Machine-learning estimates, not calculations

Within ML-DFT-HSE06, iron on the germanium site next to a germanium-site vacancy (Fe_{Ge}–V_{Ge}) in hexagonal germanium dioxide is found to have a binding energy (positive if they attract) (between neutral defects) of 1.33 eV. Within surrogate DFT-r2SCAN, N migration by the interstitial mechanism in SiC (F-43m) (3C, charge -1) is found to have a migration barrier of 2.34 eV. Within ML-DFT-HSE06, vacancy-mediated chlorine diffusion on the arsenic sublattice in gallium arsenide (q=+1) is found to have a migration barrier of 2.61 eV. Within ML-predicted DFT-r2SCAN, interstitial manganese diffusion in hafnium silicate (I4_1/amd, tetragonal) (zircon-type, q=+4) is found to have a migration barrier of 0.84 eV.